Estimates for ideal, clean interfaces

{"formula": "YbHg (110)/MgGeN2 (010) stack", "xc": "ML-estimated r2SCAN+rVV10", "remark": "this method failed a lab check: work of separation", "work of separation (WoS) [J/m2]": 1.62}
{"formula": "TaC (100)/Ni (100) stack", "xc": "ML-estimated r2SCAN+rVV10", "work of separation (WoS) [J/m2]": 3.13}